Properties predicted by machine learning:

1. amorphous Nb33As52S15: ML-r2SCAN (remark: a learned potential made the glass) εs 19
2. amorphous Ir76Ti24 oxide: ML-r2SCAN (remark: a learned potential made the glass) εs 17
3. amorphous (Y₂O₃)₀.₃₉₇(La₂O₃)₀.₁₉(ZrO₂)₀.₂₃₈(SiO₂)₀.₁₇₅: ML-r2SCAN (remark: a learned potential made the glass) εs 20
4. amorphous Si59B21Sc20 oxide: ML-r2SCAN (remark: a learned potential made the glass) εs 5.6
5. amorphous Al₁₂Ge₁₆Te₇₂: ML-r2SCAN (remark: a learned potential made the glass) εs 23
6. amorphous (HfO₂)₀.₅₁(ZrO₂)₀.₃(SiO₂)₀.₁₉: ML-r2SCAN (remark: a learned potential made the glass) εs 17
7. amorphous Ti71Sr20Y9 oxide: ML-r2SCAN (remark: a learned potential made the glass) εs 24
8. amorphous (SnO₂)₀.₄₈(ZnO)₀.₂₅(GeO₂)₀.₁₅(SiO₂)₀.₁₂: ML-r2SCAN (remark: a learned potential made the glass) εs 12
9. amorphous Zn₀.₈₇Te₀.₁₃O₀.₆₃₇N₀.₃₂₈: ML-r2SCAN (remark: a learned potential made the glass) εs 15
10. amorphous Pb52Nb48 oxide: ML-r2SCAN (remark: a learned potential made the glass) εs 24
11. amorphous (Ga₂O₃)₀.₃₁₇(In₂O₃)₀.₃₀₉(GeO₂)₀.₁₇₉(SnO₂)₀.₁₉₅: ML-r2SCAN (remark: a learned potential made the glass) εs 13
12. amorphous Te63Sr37 oxide: ML-r2SCAN (remark: a learned potential made the glass) εs 15
13. amorphous Zn67Sb15Hf13Na5 oxide: ML-r2SCAN (remark: a learned potential made the glass) εs 14
14. amorphous Cr94Si6 oxide: ML-r2SCAN (remark: a learned potential made the glass) εs 11
15. amorphous La56Al32Ta12 oxide: ML-r2SCAN (remark: a learned potential made the glass) εs 20
16. amorphous Si₀.₄₈Na₀.₄₆Y₀.₀₆O₀.₆₉₄N₀.₃₉₁: ML-r2SCAN (remark: a learned potential made the glass) εs 8
17. amorphous Zn53Ga30Sn17 oxide: ML-r2SCAN (remark: a learned potential made the glass) εs 13
18. amorphous Si₀.₉₈B₀.₀₂O₁.₈₄₄N₀.₀₉₇: ML-r2SCAN (remark: a learned potential made the glass) εs 4.0
19. amorphous (SiO₂)₀.₇₂(GeO₂)₀.₁₉(ZrO₂)₀.₀₉: ML-r2SCAN (remark: a learned potential made the glass) εs 4.7
20. amorphous (HfO₂)₀.₅₃₉(Al₂O₃)₀.₁₉₈(ZrO₂)₀.₂₆₃: ML-r2SCAN (remark: a learned potential made the glass) εs 17
21. amorphous Mg30Ga30W22Sn18 oxide: ML-r2SCAN (remark: a learned potential made the glass) εs 12
22. amorphous (La₂O₃)₀.₂₇₆(Al₂O₃)₀.₂₄₄(ZrO₂)₀.₃₇₄(Ta₂O₅)₀.₁₀₆: ML-r2SCAN (remark: a learned potential made the glass) εs 19
23. amorphous Hf64Ti24Si12 oxide: ML-r2SCAN (remark: a learned potential made the glass) εs 18
24. amorphous Zn60In23Ga10N7 oxide: ML-r2SCAN (remark: a learned potential made the glass) εs 14